# Output of a DFT surrogate for materials that may not exist (not simulated directly)

Calculations on HgZn5Se3S3 in Pmm2 (at 300 K) with ML-r2SCAN yield a κL (isotopically pure) of 4 W/mK.
Calculations on ordered ScIn2.5Ga1.5 in I4 with ML-r2SCAN yield a shear modulus μ of 24 GPa.
Calculations on melt-quenched amorphous Si0.5C0.09N0.16H0.25 (2.176 g/cc) with ML-r2SCAN+rVV10 (remark: a learned potential made the glass) yield a formation energy of -0.2 eV atom⁻¹.
Calculations on Sr3Fe4Ni11O20 in P-1 with ML-r2SCAN+U yield an estimated band-gap energy of 2.0 eV.
With ML-r2SCAN, we obtain for the (010) surface of Mg2Al2O5 in Ima2 a valence band maximum below the vacuum level of 6.5 eV.
Calculations on melt-quenched amorphous Ge39Te39Se22 with ML-r2SCAN+rVV10 (remark: a learned potential made the glass) yield a formation energy of 0.0 eV atom⁻¹.
Calculations on HfNbSe4 in P3m1 with ML-HSE06 yield an estimated band-gap energy of 0.0 eV.
Calculations on migration of the copper vacancy in SrCu2O2 in I41/amd (ion charge: 1, path: the easiest) with ML-HSE06 on a learned potential's paths yield an activation energy for migration of 0.7 eV.